Formula, Space group, Theory, Formation energy with SOC [eV atom⁻¹]
tetragonal barium silver selenide (BaAgSe2), P4/nmm, ML-r2SCAN+rVV10, -1.27
rhombohedral neodymium titanium oxide (Nd4Ti3O12), R-3, ML-r²SCAN, -3.59
monoclinic intermetallic RuInCu4, C2/m, ML-r2SCAN+rVV10, 0.07
tetragonal Yb4PrDy2BiSe6S6, I4/mmm, ML-r2SCAN+rVV10, -1.95